Estimated by a model fitted to DFT

According to ML-estimated r2SCAN+rVV10, P63/mmc MgMoN2(10-12) on I-42d CdGeAs2(100) has a separation work of 1.1 J/m².